Output of a DFT surrogate for possibly hypothetical materials (not first-principles results).

Formula, Space group, Theory, Remark, Result
La₃Mn₂Sb₃O₁₄, #166, ML-r2SCAN+U, -, ΔEf -2.61 eV per atom
Pd₅In₃ on a Ge(111) substrate, -, ML-r2SCAN with HSE06 band edges, this method failed a lab check, ΦBn 0.65 eV